Estimates for ideal, clean interfaces

Task: estimate the ML-predicted r2SCAN+rVV10 result for tetragonal CuGaS₂(110) with a cubic C(111) overlayer.
Answer: interfacial work of separation 1.79 J m-2

Q: What does ML-predicted r2SCAN+rVV10 give for NaTl-type LiGa(100) with a cubic TaN(100) overlayer?
A: The interfacial work of separation is 1.63 J m-2.